ML estimates for materials that may not exist (not first-principles results)

ML-DFT-r2SCAN gives Mg$_3$AlPd$_{12}$ (space group P4/mmm, #123) a bare plasma frequency ω$_{pl}$ of 5.09 eV.
ML-DFT-r2SCAN gives CaPt$_2$Au$_8$ (space group C2/m, #12) a bare plasma frequency ω$_{pl}$ of 4.87 eV.
ML-DFT-r2SCAN predicts that Sr$_6$La$_5$In$_{11}$NiRh$_3$ (space group R$\bar{3}$m, #166) has a bare plasma frequency ω$_{pl}$ of 2.21 eV.
ML-DFT-r2SCAN gives Ca2PtIn (space group P4/mmm) a bare plasma frequency ω$_{pl}$ of 5.79 eV.
ML-DFT-r2SCAN predicts that HoSc9Ga2 (space group P4/mmm) has a bare plasma frequency ω$_{pl}$ of 1.91 eV.
ML-DFT-r2SCAN gives Tc$_4$Os$_3$Al (space group P$\bar{6}$m2, #187) a bare plasma frequency ω$_{pl}$ of 5.08 eV.
ML-DFT-r2SCAN gives La$_2$Y$_2$CoPt$_6$Rh (space group I4/mmm, #139) a bare plasma frequency ω$_{pl}$ of 2.96 eV.
ML-DFT-r2SCAN predicts that Dy3Ga2SnPt3 (space group Cmmm) has a bare plasma frequency ω$_{pl}$ of 3.69 eV.
ML-DFT-r2SCAN predicts that La2Ni4CuSn3 (space group P-4m2) has a bare plasma frequency ω$_{pl}$ of 3.69 eV.
ML-DFT-r2SCAN gives BaScPt$_2$Ga$_2$ (space group P$\bar{3}$m1, #164) a bare plasma frequency ω$_{pl}$ of 4.33 eV.
ML-DFT-r2SCAN gives Ba4InGe (space group P-1) a bare plasma frequency ω$_{pl}$ of 1.20 eV.
ML-DFT-r2SCAN predicts that Pd$_5$Au$_4$In (space group P4/mmm, #123) has a bare plasma frequency ω$_{pl}$ of 5.59 eV.
ML-DFT-r2SCAN gives CaPdAl2 (space group Cmcm) a ħω_p (r²SCAN) of 4.91 eV.
ML-DFT-r2SCAN gives Sr2Pt2AgAl (space group Ibam) a bare plasma frequency ω$_{pl}$ of 3.70 eV.
ML-DFT-r2SCAN gives Hf3Cr2Mn7 (space group R-3m) a bare plasma frequency ω$_{pl}$ of 1.98 eV.
ML-DFT-r2SCAN predicts that Y$_6$As$_2$P$_3$Se (space group C2/m, #12) has a bare plasma frequency ω$_{pl}$ of 3.34 eV.
ML-DFT-r2SCAN predicts that Hf4C2BiAs (space group P-6m2) has a bare plasma frequency ω$_{pl}$ of 4.34 eV.
ML-DFT-r2SCAN gives Hf$_5$VSb$_6$ (space group Cmmm, #65) a bare plasma frequency ω$_{pl}$ of 3.12 eV.
ML-DFT-r2SCAN predicts that Y$_5$F$_2$In (space group I4/mcm, #140) has a bare plasma frequency ω$_{pl}$ of 1.89 eV.
ML-DFT-r2SCAN predicts that Fe$_2$Pd$_6$Zn (space group C2/m, #12) has a bare plasma frequency ω$_{pl}$ of 4.67 eV.
ML-DFT-r2SCAN gives Pd$_2$Ag$_5$ (space group C2/m, #12) a bare plasma frequency ω$_{pl}$ of 6.63 eV.
ML-DFT-r2SCAN predicts that Ta$_4$Nb$_5$V (space group P4/mmm, #123) has a bare plasma frequency ω$_{pl}$ of 5.91 eV.
ML-DFT-r2SCAN gives Ca$_2$Au$_2$Ge (space group C2/c, #15) a bare plasma frequency ω$_{pl}$ of 2.43 eV.
ML-r2SCAN, from the Fermi surface predicts that BaRhSi$_3$ (space group I4mm, #107) has an average Drude plasma frequency of 4.30 eV.